Surrogate-model predictions

| compound | space group | case | theory | remark | (0/−1) charge transition level below the CBM [eV] |
|---|---|---|---|---|---|
| rutile GeO2 | P42/mnm | Nb on Ge's site next to Zn on Ge's site | ML-predicted hybrid DFT (HSE06) | shallow levels aren't counted | 2.91 |
| alpha-quartz SiO2 | P3221 | Na on Si's site next to interstitial Cu | ML-predicted hybrid DFT (HSE06) | shallow levels aren't counted | 5.05 |